# Values estimated by a neural network for possibly hypothetical materials (not calculations)

formula; symmetry; functional; result
Tl₄TiMgF₁₀; P1; ML-r²SCAN; shear modulus G 11.0 GPa
Hf₂Be₃O₇; P4̄2₁m; ML-HSE06; predicted Eg 5.70 eV